Machine-learning estimates for known or invented materials (not first-principles results):

We ran ML-HSE06 + spin-orbit coupling on the interface of Zn₀.₈₁₂₅Cd₀.₁₈₇₅Se with Ge, strained to Si₀.₅Ge₀.₅ (001) (remark: this method failed a lab check) and found that its hole barrier from the first layer into the second is -1.40 eV. When the interface of Al₀.₁₂₅Ga₀.₈₇₅As with Al₀.₉₃₇₅Ga₀.₀₆₂₅As₀.₆₂₅Sb₀.₃₇₅, strained to InP (001) is calculated with ML-HSE06 + spin-orbit coupling (remark: this method failed a lab check), the hole barrier from the first layer into the second is 0.18 eV. We ran ML-HSE06 + spin-orbit coupling on GaAs0.3125Sb0.6875/GaSb on In0.125Al0.875Sb(001) (remark: this method failed a lab check) and found that its hole barrier from the first layer into the second is -0.01 eV. We ran ML-HSE06 + spin-orbit coupling on the interface of GaSb with In₀.₄₃₇₅Ga₀.₅₆₂₅As₀.₈₁₂₅P₀.₁₈₇₅, strained to GaSb (001) (remark: this method failed a lab check) and found that its hole barrier from the first layer into the second is 0.39 eV.